Within an ML model of the study of a defect (r²SCAN, against HSE06's band edges), fluorine in an interstitial position in KTiO3 (R3m, No. 160) (remark: further charges may be stable) is found to have a defect formation energy for a midgap Fermi level, minimized over the allowed atomic chemical potentials of 2.00 eV.
A native boron interstitial in Tl2B4Te3S6 (P-6c2, No. 188) (growth conditions most conducive to defect formation) was studied in ML-r²SCAN with HSE06 band edges (remark: further charges may be stable), where its formation energy with the Fermi level at midgap equals 2.18 eV.
Tellurium replacing bismuth in Ti2Ni2AlBi (I-42d, No. 122) (growth conditions most conducive to defect formation) was studied in ML-r²SCAN with HSE06 band edges (remark: further charges may be stable), where its formation energy with the Fermi level at midgap equals -0.02 eV.
Within ML-r²SCAN with HSE06 band edges, Mn on Nb's site in LiNbO3 (R3c) (in the growth that favours it most) (remark: further charges may be stable) is found to have a formation energy with the Fermi level at midgap of 0.27 eV.